Within ML-r2SCAN, the (110) surface of CaGeAs2 (I-42d) (from the bulk band edges) is found to have an ionization energy of 4.0 eV.
the GdGaO3 (001) surface (Imma, #74) (from the bulk band edges) was studied in ML-HSE06, where its ionization energy equals 7.3 eV.
Within ML-r2SCAN, the Sr3Dy2Al6Ge2O19 (116) surface (I-4m2, #119) (from the bulk band edges) (remark: 4f levels left out) is found to have an ionization energy of 6.7 eV.
Within ML-r2SCAN, the (100) surface of Li12NbV3O16 (P42/mcm) (from the bulk band edges) is found to have an ionization energy of 5.9 eV.
The (100) surface of C10H12IN5O3 (P21) (from the bulk band edges) was studied in ML-HSE06, where its ionization energy equals 6.1 eV.
the SrAl4O7 (010) surface (Pmn21, #31) (from the bulk band edges) was studied in ML-r2SCAN, where its ionization energy equals 7.3 eV.
the Bi3SbTe3 (10-1) surface (P21/m, #11) (from the bulk band edges) was studied in ML-r2SCAN+rVV10, where its ionization energy equals 4.7 eV.
the LiErS2 (10-14) surface (R-3m, #166) (from the bulk band edges) was studied in ML-HSE06 (remark: 4f levels left out), where its ionization energy equals 5.9 eV.
Within ML-r2SCAN+rVV10, the MgBr2·H2O (101) surface (Pnma, #62) (from the bulk band edges) is found to have an ionization energy of 7.3 eV.
the BaZr(NO4)2 (11-2) surface (C2/m, #12) (from the bulk band edges) was studied in ML-r2SCAN, where its ionization energy equals 7.6 eV.
The (001) surface of Ag2AsTaS4 (P-42m) (from the bulk band edges) was studied in ML-HSE06, where its ionization energy equals 5.2 eV.
the DyTaO4 (010) surface (P2/c, #13) (from the bulk band edges) was studied in ML-HSE06 (remark: 4f levels left out), where its ionization energy equals 8.8 eV.
Within ML-HSE06, the YRe6AgO23 (10-10) surface (P3, #143) (from the bulk band edges) is found to have an ionization energy of 9.3 eV.
Within ML-HSE06, the Zn3Cd3Ga2Se6O21 (11-2) surface (P21/c, #14) (from the bulk band edges) is found to have an ionization energy of 7.7 eV.
Within ML-r2SCAN+U, the Gd2NiPtO6 (10-2) surface (P21/c, #14) (from the bulk band edges) is found to have an ionization energy of 5.2 eV.
Within ML-HSE06, the (10-11) surface of GaAlF6 (R-3) (from the bulk band edges) is found to have an ionization energy of 12.1 eV.
The (210) surface of Gd2HfO5 (Pnma) (from the bulk band edges) was studied in ML-r2SCAN, where its ionization energy equals 6.4 eV.
Within ML-r2SCAN, the (001) surface of CaSrF4 (I41/a) (from the bulk band edges) is found to have an ionization energy of 8.9 eV.
The (10-10) surface of La3NiBiS7 (P63) (from the bulk band edges) was studied in ML-HSE06, where its ionization energy equals 5.9 eV.
the Mg4Cd2H9I2Cl (0001) surface (P-3m1, #164) (from the bulk band edges) was studied in ML-r2SCAN, where its ionization energy equals 6.3 eV.
the LaScN2 (01-12) surface (P3121, #152) (from the bulk band edges) was studied in ML-HSE06, where its ionization energy equals 3.8 eV.
Within ML-HSE06, the MnIn2Zr2S6 (001) surface (C2/m, #12) (from the bulk band edges) is found to have an ionization energy of 4.4 eV.
the NaCaAs (10-10) surface (P-62m, #189) (from the bulk band edges) was studied in ML-HSE06, where its ionization energy equals 3.0 eV.
Within ML-r2SCAN, the (111) surface of Lu2O3 (Ia-3) (from the bulk band edges) is found to have an ionization energy of 6.2 eV.
the SnSe2 (100) surface (Fdd2, #43) (from the bulk band edges) was studied in ML-HSE06, where its ionization energy equals 6.5 eV.
Within ML-HSE06, the (0001) surface of Cu3Co3Te2O12 (R-3) (from the bulk band edges) is found to have an ionization energy of 6.6 eV.
The (01-12) surface of Ba3YScS6 (R-3c) (from the bulk band edges) was studied in ML-HSE06, where its ionization energy equals 4.2 eV.
Within ML-HSE06, the (113) surface of Rb2VCl4F2 (C2/m) (from the bulk band edges) is found to have an ionization energy of 7.6 eV.
the ISrCl3 (100) surface (Pnma, #62) (from the bulk band edges) was studied in ML-r2SCAN+rVV10, where its ionization energy equals 6.8 eV.
the Na4Fe2O5 (001) surface (P21/c, #14) (from the bulk band edges) was studied in ML-r2SCAN+U, where its ionization energy equals 4.1 eV.
the Sr2LiIn2Sb3O13 (10-11) surface (R-3, #148) (from the bulk band edges) was studied in ML-r2SCAN, where its ionization energy equals 7.2 eV.
the Na2Zn3S4 (211) surface (Ibam, #72) (from the bulk band edges) was studied in ML-HSE06, where its ionization energy equals 6.1 eV.